Neural-network predictions for real and hypothetical materials (not simulated directly):

At the ML-r²SCAN+rVV10 level, CuInAsO5 in P42/m shows a hole mass of 8.1 m_e.
According to ML-HSE06 with spin–orbit coupling, the In0.625Ga0.375P/In0.1875Al0.8125P heterojunction grown on Ge(110) (remark: this method failed a lab check) has a hole barrier from the first layer into the second of 0.45 eV.
At the ML-HSE level, LiFe2Te2 (lithium iron telluride) in Cmcm shows an estimated band gap of 0.57 eV.
At the ML-PBEsol with spin–orbit coupling level, the Nd-Mn compound NdMn12 in I4/mmm shows a resistivity at 300 K of 174 μΩ cm.
According to ML-r²SCAN+rVV10 with HSE06 band edges, a cubic Nb3Pt(100) contact on tetragonal Cu2CdSnTe4(001) (remark: this method failed a lab check) has an electron barrier of 0.35 eV.
According to ML-r²SCAN+rVV10, Ba2InSbS5 in Pnma has an estimated band gap of 2.20 eV.
At the ML-r²SCAN level, nitrogen dissolved at low concentration in nickel (Ni) in Fm-3m shows a heat of solution from its element of 1.44 eV.
According to ML-r²SCAN+rVV10 with HSE06 band edges, Pnma Ni2Si(100) on Fd-3m CoAl2O4(100), fit 2 (remark: this method failed a lab check) has an electron barrier of 3.01 eV.